Compound & Space group & Functional & Remark & Result \\
\hline
GaN with an a-Si0.9Zn0.1N1.9 overlayer & - & ML-r2SCAN with hybrid band edges & a learned potential made the glass; this method failed a lab check & conduction band offset (CBO, Si0.9Zn0.1N1.9 relative to GaN) 1.5 eV \\
RaGe4O9 & P3m1, #156 & ML-r2SCAN & - & predicted energy gap 3.6 eV \\
amorphous Ir27Te36Se37 & - & ML-r2SCAN+D3 & a learned potential made the glass & formation energy E_f -0.6 eV per atom \\
amorphous Mo52Al25Sn23 oxide & - & ML-r2SCAN & a learned potential made the glass & static dielectric constant 11 \\
hexagonal Pt2B (10-10) on a triclinic Ca2V2O7 (001) substrate & - & ML-r2SCAN+rVV10 with HSE06 band edges & this method failed a lab check & ΦBn 0.9 eV \\
LaVO3(TeO3) & P-1, #2 & ML-r2SCAN & - & high-frequency dielectric constant ε∞ 4.4 \\
RaVBi & P4/nmm, #129 & ML-r2SCAN+rVV10 & - & B0 29 GPa \\
fcc Au (111) on an anti-PbCl2-type Cs2S (001) substrate & - & ML-r2SCAN+rVV10 with HSE06 band edges & this method failed a lab check & ΦBn 2.3 eV \\
PdGe/O-terminated diamond (111) interface & - & ML-r2SCAN with HSE06 band edges & this method failed a lab check & ΦBn 4.1 eV \\
GdV3O9 & P21/m & ML-r2SCAN & without LO-TO splitting & highest-frequency Γ mode without LO–TO splitting 1017 cm-1 \\
Si3Ge with an a-B0.8Ba0.2O1.4 overlayer & - & ML-r2SCAN with hybrid band edges & a learned potential made the glass; this method failed a lab check & conduction band offset (CBO, B0.8Ba0.2O1.4 relative to Si3Ge) 2.8 eV \\
Te-As-P-Si glass (17 at.% As, 15 at.% P and 7 at.% Si, balance Te) & - & ML-r2SCAN+rVV10 & a learned potential made the glass & mass per unit volume 5.0 g cm⁻³ \\